Pd(111) on top of MoSi2(101) was studied in ML-r2SCAN+rVV10 (remark: this method failed a lab check), where its work of separation (WoS) equals 4.34 J/m^2.

Within ML-r2SCAN, Nd2SmPa3O12 (space group Fddd) is found to have an electron band mass of 4.7 m_e.

amorphous W63Ti37 oxide was studied in ML-r2SCAN with HSE06's shift (remark: a learned potential made the glass; this method failed a lab check), where its estimated Eg (Tauc) equals 4.03 eV.

An arsenic-for-germanium substitution (As_{Ge}) in MgAg2GeS4 (space group I-4, #82) (under the most favorable growth conditions for the defect) was studied in ML-r2SCAN with HSE06 band edges (remark: further charges may be stable), where its E_form (EF at midgap) equals 0.90 eV.

NaSi2P3 (space group Cmc2_1, #36) was studied in ML-HSE06, where its estimated energy band gap equals 2.03 eV.

Within ML-r2SCAN, a V3Ir/α-Ga2O3(0001) Schottky junction is found to have an areal energy density of the interface of -0.08 J/m^2.

Within ML-RPBE, a (101) slab of Ga2Cu2TeSe3 (space group C2, #5) is found to have a chlorine adsorption energy calculated with the RPBE functional of -0.13 eV.

a trigonal PtSe2(0001)/tetragonal BaS3(101) junction was studied in ML-r2SCAN+rVV10 (remark: this method failed a lab check), where its work of interfacial separation equals 0.35 J/m^2.

A neutral O vacancy in Sc2TiV3B6O18 (space group R-3) (O-rich) was studied in ML-r2SCAN, where its E_form equals 6.27 eV.

Ho on Ag's site in CaAgScS3 (space group P21/m) was studied in ML-HSE06 (remark: further charges may be stable; 4f levels left out), where its trap level Et − Ev (0/+1) equals 1.49 eV.

Sn2PdSr8 (space group C2/m, #12) was studied in ML-r2SCAN, where its plasma frequency ωp equals 1.49 eV.

Pm-3m KMgF3(100) on I-42m Cu2CdSiTe4(001) was studied in ML-r2SCAN+rVV10 with HSE06 band edges, where its band offset VBM(KMgF3) − VBM(Cu2CdSiTe4) equals -4.64 eV.